Estimated by a model fitted to DFT

{"compound": "silicon-I", "system": "Pd substitutional next to an Al substitutional", "method": "estimated HSE06", "binding energy (positive if they attract) (Fermi level at the valence band's top) [eV]": 1.25}
{"compound": "magnesia (MgO)", "space_group": "No. 225", "system": "Te replacing O next to F replacing O", "method": "ML-predicted HSE06", "binding energy (positive if they attract) (F_O(+1) + Te_O(0) + 2 e⁻ → F_O–Te_O(-1)) [eV]": 0.49}
{"compound": "4H-silicon carbide", "system": "interstitial Na atom next to a Si antisite on the C site", "method": "ML-HSE06", "binding energy (positive if they attract) (Si_C(0) + Na_i(+1) → Si_C–Na_i(+1)) [eV]": 0.27}
{"compound": "molybdenite (molybdenum(IV) sulfide)", "space_group": "No. 194", "system": "interstitial N atom next to Re replacing Mo", "method": "estimated HSE06", "binding energy (positive if they attract) (Fermi level at the valence band's top) [eV]": -0.27}
{"compound": "wurtzite gallium(III) nitride", "space_group": "No. 186", "system": "Hf replacing Ga next to F replacing N", "method": "estimated HSE06", "remark": "shallow levels aren't counted", "transition level above valence band (+3/+1) [eV]": 1.89}
{"compound": "diamond (carbon)", "system": "Pt substitutional next to a Ge substitutional", "method": "surrogate HSE06", "binding energy (positive if they attract) (Ge_C(0) + Pt_C(+1) → Ge_C–Pt_C(+1)) [eV]": 0.02}
{"compound": "monoclinic zirconium oxide", "system": "interstitial Fe atom next to Cl replacing O", "method": "surrogate HSE06", "binding energy (positive if they attract) (Cl_O(+3) + Fe_i(+3) → Cl_O–Fe_i(+6)) [eV]": -1.28}
{"compound": "rutile stannic oxide", "system": "migration of the W interstitial, 4+ charge state", "method": "ML-estimated HSE06", "migration barrier [eV]": 1.57}
{"compound": "alpha-quartz SiO2", "space_group": "P3221", "system": "C on O's site next to interstitial Li", "method": "estimated HSE06", "remark": "shallow levels aren't counted", "transition level above valence band (+1/0) [eV]": 3.28}
{"compound": "In2O3", "space_group": "Ia-3", "system": "Sb migration by the vacancy mechanism, bixbyite, on In's site, paired with a vacancy of In, charge -1", "method": "ML-predicted r2SCAN", "migration barrier [eV]": 2.91}
{"compound": "rhombohedral LaAlO3", "space_group": "R-3c", "system": "Li on Al's site next to interstitial Co", "method": "surrogate HSE06", "remark": "shallow levels aren't counted", "transition level above valence band (0/-1) [eV]": 3.09}
{"compound": "ferroelectric orthorhombic hafnium dioxide", "system": "Se replacing O next to N replacing O", "method": "ML-estimated HSE06", "remark": "shallow levels aren't counted", "transition level above valence band (-1/-3) [eV]": 5.95}